Estimated by a model fitted to DFT

Compound, Functional, Work of separation W_sep [J/m^2]
P42/mnm MoO2(100) on Fm-3m Ag(110), estimated r²SCAN+rVV10, 0.9